Estimated by a model fitted to DFT

polar orthorhombic HfO2 (Pca21), cadmium-sulfur pair (Cd(Hf)–S(O)) by surrogate HSE06 => complex binding energy (positive = bound) for neutral pair from neutral constituents 3.47 eV